CaB2O4 (calcium metaborate) (Cc)
functional: ML-r2SCAN
vibrational free energy (600 K): 37 meV/atom

MgCd7Be8O16 (I-4)
functional: ML-r2SCAN
vibrational free energy (600 K): -20 meV/atom

BCoSn (P-62m)
functional: ML-r2SCAN
vibrational free energy (600 K): -91 meV/atom

Sb6Ni16Si7 (Fm-3m)
functional: ML-r2SCAN
vibrational free energy (600 K): -128 meV/atom

AcAlMoO6 (P312)
functional: ML-r2SCAN
vibrational free energy (600 K): -43 meV/atom

Na2OsF4 (P21/c)
functional: ML-r2SCAN+U
vibrational free energy (600 K): -107 meV/atom

Hf2Mn2Ni4SnPd (P42/mnm)
functional: ML-r2SCAN
vibrational free energy (600 K): -164 meV/atom

Ag2CdSiTe4 (I-42m)
functional: ML-r2SCAN+rVV10
vibrational free energy (600 K): -230 meV/atom

YAlTeO6 (P-31c)
functional: ML-r2SCAN
vibrational free energy (600 K): -15 meV/atom

FePtTaO6 (P-31c)
functional: ML-r2SCAN+U
vibrational free energy (600 K): -35 meV/atom

Zn3Si11 (P-4)
functional: ML-r2SCAN
vibrational free energy (600 K): -81 meV/atom

Ca2Mg5Si8O22(OH)2 (C2/m)
functional: ML-r2SCAN
vibrational free energy (600 K): 24 meV/atom